Compound; Symmetry; Case; Functional; Remark; Result
Ba3PtTe2; Immm, No. 71; -; ML-r2SCAN+rVV10; without LO-TO splitting; ω_max(Γ) 118 cm-1
CsK2Fe3(P2O7)2Cl; P-1, No. 2; -; ML-r2SCAN+U; without LO-TO splitting; ω_max(Γ) 1214 cm-1
Zn2SnSiAs4; I-4, No. 82; substitutional Al impurity at the Sn site; ML-DD-RSH-CAM; further charges may be stable; (+1/0) level relative to the valence band maximum 0.01 eV
ZrRuTe; F-43m, No. 216; (110) slab; ML-r2SCAN+rVV10; -; valence band maximum below the vacuum level 3.82 eV
P4/mmm NbIr(110) on Cmc21 Si2N2O(100); -; -; ML-r2SCAN+rVV10 with HSE06 band edges; this method failed a lab check; φ_Bn 3.80 eV
Sr3Ti2; R-3, No. 148; -; ML-r2SCAN+rVV10; -; modulus of rigidity (G) 10.7 GPa
Pt with Mn in solid solution (450 K); -; -; ML-DFT (r2SCAN); -; free energy of solute segregation to grain boundaries 0.08 eV
lanthanum dititanate; Pbam, No. 55; La vacancy (V(La)) diffusion, ion charge: 3, path: the easiest; ML-HSE06 on a learned potential's paths; -; migration barrier E_m 2.49 eV
CdV electrode on a-ZrO2; -; -; ML-DFT (r2SCAN); "a learned potential made the glass; this method failed a lab check"; EWF 3.85 eV
dicalcium aluminate; Pmna, No. 53; substitutional Ir impurity at the Ca site; ML-hybrid DFT (HSE06); further charges may be stable; (+1/0) level relative to the valence band maximum 2.06 eV
film of BaGeF6(01-12) on RhF3(10-14); -; -; ML-r2SCAN+rVV10 with HSE06 band edges; -; hole barrier from BaGeF6 into RhF3 -2.94 eV
monolayer BiOI on NbS2; -; -; ML-r2SCAN+rVV10; -; work of separation without relaxation 0.25 J/m²
monolayer WSSe (S side down) on NbSe2; -; -; ML-r2SCAN+rVV10; -; work of separation without relaxation 0.30 J/m²
Sr3CaSi4O12; Pm, No. 6; -; ML-PBE0; -; static ε_r 8.7
Y2In/InAs(001) interface; -; -; ML-DFT (r2SCAN); -; specific interfacial energy -1.64 J/m²
MoN on Si(110), with segregated Se; -; -; ML-DFT (r2SCAN); -; specific interfacial energy -2.81 J/m²
film of CuTe(001) on LaZn5(0001); -; -; ML-r2SCAN+rVV10; this method failed a lab check; work of interfacial separation 1.09 J/m²
Ca4GeN4; P1, No. 1; substitutional Sm impurity at the Ca site; ML-r2SCAN with HSE06 band edges; "further charges may be stable; 4f levels left out"; (+1/0) level relative to the valence band maximum 2.25 eV
magnesium thioaluminate; R-3m, No. 166; substitutional Sc impurity at the Mg site, growth conditions giving the lowest defect formation energy; ML-r2SCAN+rVV10 with HSE06 band edges; further charges may be stable; defect formation enthalpy with the Fermi energy at midgap -0.50 eV
Fe(110)/Sr-terminated SrHfO3(010) (orthorhombic perovskite structure) stack; -; -; ML-r2SCAN+rVV10; this method failed a lab check; work of separation (WoS) 1.24 J/m²
Zn5Si2O8F2; P21/c, No. 14; -; ML-GW (G0W0@r2SCAN); -; estimated band gap 5.76 eV
HfNbMo6; Amm2, No. 38; -; ML-DFT (r2SCAN); -; intrinsic resistivity at 300 K 7.5 μΩ·cm
Sr6CoPdPt2; R3; -; ML-DFT (r2SCAN); -; estimated band gap 0.00 eV
Y27PN26; Fm-3m, No. 225; -; ML-DFT (r2SCAN); -; ΔE_f -1.93 eV/atom